Estimates for ideal, clean interfaces

| formula | method | remark | work of separation [J/m²] |
|---|---|---|---|
| film of trigonal Sm$_2$O$_2$S(0001) on PuBr3-type DyCl$_3$(021) | estimated r²SCAN+rVV10 | - | 0.73 |
| P63/mmc Os(0001) on F-43m BeSe(111)A | estimated r²SCAN+rVV10 | this method failed a lab check: work of separation | 1.97 |
| film of orthorhombic PtGe$_2$(101) on rutile-type RuO$_2$(100) | estimated r²SCAN+rVV10 | - | 1.42 |
| film of bct Pa(110) on hexagonal Ru(10$\bar{1}$1) | estimated r²SCAN+rVV10 | - | 5.81 |
| film of α-Ti$_2$Se(010) on tetragonal TaP(101) | estimated r²SCAN+rVV10 | - | 3.87 |
| film of tetragonal Nb$_4$O$_5$(101) on tetragonal WSi$_2$(001) | estimated r²SCAN+rVV10 | - | 2.39 |
| P42/nmc ZrO2(001) on C2/c NdB3O6(10-1) | estimated r²SCAN+rVV10 | - | 1.33 |
| film of orthorhombic Ba$_3$P$_4$(110) on cubic PbS(110) | estimated r²SCAN+rVV10 | - | 0.85 |
| R-3m LiPb(01-12) on Pm-3m ThRh3(100) | estimated r²SCAN+rVV10 | - | 3.28 |
| film of hexagonal Mg(10$\bar{1}$0) on hexagonal LaCu$_2$(10$\bar{1}$1) | estimated r²SCAN+rVV10 | - | 1.76 |
| film of hexagonal Co(10$\bar{1}$0) on orthorhombic Ag$_3$Sn(100) | estimated r²SCAN+rVV10 | - | 2.67 |
| film of CsCl-type HoRh(111) on tetragonal Sr$_4$P$_2$O(101) | estimated r²SCAN+rVV10 | this method failed a lab check: work of separation | 1.83 |
| film of face-centered cubic Pd(111) on rhombohedral BaTiF$_6$(10$\bar{1}$0) | estimated r²SCAN+rVV10 | this method failed a lab check: work of separation | 0.37 |
| film of hexagonal MoP(0001) on orthorhombic RuB$_2$(100) | estimated r²SCAN+rVV10 | - | 4.92 |
| P63/mmc Nb2GaC(0001) on P-3m1 MgO2H2(0001) | estimated r²SCAN+rVV10 | this method failed a lab check: work of separation | 0.82 |
| film of tetragonal CoPt(100) on tetragonal Ga$_2$AsP(112) [zincblende (110)] | estimated r²SCAN+rVV10 | this method failed a lab check: work of separation | 2.44 |
| film of hexagonal VB$_2$(10$\bar{1}$1) on 413 MAX phase AlTi$_4$N$_3$(0001) | estimated r²SCAN+rVV10 | - | 4.97 |
| film of trigonal NiTe$_2$(0001) on trigonal TiTe$_2$(0001) | estimated r²SCAN+rVV10 | - | 0.42 |
| Pm-3m LuMg(110) on P4/mmm MnGa(001) | estimated r²SCAN+rVV10 | - | 3.02 |
| film of hexagonal TaSi$_2$(10$\bar{1}$0) on B1 CdO(100) | estimated r²SCAN+rVV10 | this method failed a lab check: work of separation | 2.21 |
| film of tetragonal HfSiS(001) on cubic LaNi$_2$(100) | estimated r²SCAN+rVV10 | - | 1.89 |
| film of trigonal MgI$_2$(0001) on cubic CsF(100) | estimated r²SCAN+rVV10 | - | 0.15 |
| film of hexagonal Hf(10$\bar{1}$0) on hexagonal Ti$_2$GaC(0001) | estimated r²SCAN+rVV10 | - | 3.92 |
| Fd-3m HfMo2(100) on Fd-3m Si(100) | estimated r²SCAN+rVV10 | this method failed a lab check: work of separation | 5.1 |
| SrVO$_3$(110)–CuZn(110) interface | estimated r²SCAN+rVV10 | this method has passed no lab check, and failed one on pairs that react | 0.91 |
| film of tetragonal MnPd(001) on cubic Laves phase ZrW$_2$(100) | estimated r²SCAN+rVV10 | - | 4.51 |
| P4/mmm TaRu(101) on Fm-3m HfO2(110) | estimated r²SCAN+rVV10 | this method failed a lab check: work of separation | 2.57 |
| film of tetragonal Sn(110) on face-centered cubic Au(100) | estimated r²SCAN+rVV10 | - | 2.03 |
| film of CaCu5-type ThIr$_5$(11$\bar{2}$1) on cubic Li$_2$Te(111) | estimated r²SCAN+rVV10 | this method failed a lab check: work of separation | 1.63 |
| F-43m ZnSe(111)B on R-3m Bi2Te3(0001) | estimated r²SCAN+rVV10 | - | 0.41 |
| Pnma Cr3C2(001) on P4/nmm ThOS(001) | estimated r²SCAN+rVV10 | this method failed a lab check: work of separation | 2.07 |
| film of cubic MgAu(111) on cubic Si(100) | estimated r²SCAN+rVV10 | this method failed a lab check: work of separation | 2.21 |